Surrogate-model predictions for materials that may not exist (not simulated directly)

We ran ML-GW (G₀W₀@HSE06) on MgZn4S5 in P3m1 and found that its predicted band gap is 4.20 eV. We ran ML-DD-RSH-CAM with spin-orbit coupling on the strontium cadmium sulfide Sr<sub>2</sub>CdS<sub>3</sub> in P-3m1, trigonal and found that its predicted band gap is 3.84 eV.